To the reader: each result here is what a machine-learned model estimates the named functional would give, not a calculation or measurement. Some random noise has been added.

We report the estimated HSE06 neutral complex binding energy for Cr substituting for Ge with a vacant Ge site as its nearest neighbour in SiGe, ordered as zinc blende (the real alloy is random) as 1.8 eV.
Next is Hf substituting for Ge and Li at an interstitial site side by side in Ge (Fd-3m), where estimated HSE06 puts the pairing energy (isolated neutral defects minus neutral pair, positive if bound) at 1.3 eV.
The estimated r2SCAN number for the interface segregation energy of Se on the Si sublattice at the interface between LaH2 (relaxed from COD 1538926) and Si(111) (remark: an idealized interface) is -1.77 eV.
The estimated HSE06 value of the pair binding strength (energy by which the neutral pair lies below its separate neutral constituents) for a complex of Pt substituting for Si and Li occupying one Si site at nearest-neighbour separation in Si (Fd-3m) is 1.2 eV.
Going by estimated r2SCAN, the relaxed work of separation for an overlayer of Os(0001) on W-ended tungsten carbide-type WC(0001) with 9.1e14 atoms/cm² of O at the buried interface (remark: not checked against measurements) should be about 1.3 J/m2.
For one C atom in place of a host Si atom paired with Cr occupying one Ge site at nearest-neighbour distance in SiGe, ordered as zinc blende (the real alloy is random), estimated HSE06 gives the binding energy (drop in energy from two distant neutral defects to one neutral pair) as 1.0 eV.
What does estimated HSE06 give for the binding energy (separated minus paired, all defects neutral) of the nearest-neighbour pair of Sc on the Te sublattice and the Ta-on-Te substitution in monolayer MoTe2? about 1.1 eV.
Estimated segregation energy (final minus initial energy as the dopant leaves the semiconductor interior for the best interface site) for an interface between NbB and Si(111) containing As substituting for Si (remark: an idealized interface) (estimated r2SCAN): about -0.67 eV.
The estimated HSE06 number for the pair stabilization energy (energy saved by combining two neutral defects into a neutral complex) of silicon containing Be on the Si sublattice and the Ag interstitial as nearest neighbours is about 2.2 eV.
The short answer is that the estimated r2SCAN segregation energy (energy change on moving the dopant from inside the semiconductor to its most stable interface site) for interstitial H at the interface of Ge(110) with an overlayer of ZrSi2 (C49) (remark: an idealized interface) is -1.51 eV.
Property: neutral-state binding energy; system: H occupying one O site adjacent to O at an interstitial site in rutile SnO2; estimated HSE06 value: about 4.3 eV.
For the bulk-to-interface segregation energy for a single Au interstitial at the buried interface of TiB2 (AlB2 type)-covered Si(111) (remark: an idealized interface), the estimated r2SCAN value is about -2.1 eV.
For Ag at a site normally held by B immediately neighbouring Cd on the B sublattice in bulk hexagonal BN, the binding energy (cost of moving the two defects far apart, all species neutral) expected from estimated HSE06 is 1.02 eV.
Our estimated r2SCAN estimate of the relaxed work of separation for the Au(001)-on-rock salt-type NaCl(001) interface carrying 9.0 atoms of P per square nanometre (remark: not checked against measurements) is 0.1 J/m².
The estimated HSE06 number for the binding energy (separated minus paired, all defects neutral) of the first-neighbour pair formed by Re substituting for Mo and one Sb atom in place of a host S atom in monolayer MoS2 is 0.8 eV.
The estimated HSE06 functional places the binding energy (energy released when two neutral defects form a neutral pair) for a pair of adjacent defects in zinc-blende AlAs comprising a single Zr interstitial and Re substituting for Al at 2.2 eV.
If you need the trap binding energy (last interstitial only, all species neutral, positive if trapped) for silicon containing interstitial Na attached to a monovacancy with one Mg substituted in its first shell, estimated HSE06 gives 1.54 eV.
With exchange and correlation described by estimated r2SCAN+rVV10, the work of separation after relaxation for a film of Al(111) on TaSi2(11-21) (C40 structure) with a sheet density of 3.5e14 F atoms per cm² at the interface (remark: this method has passed no lab check, and failed one on pairs that react) is 1.8 J/m².
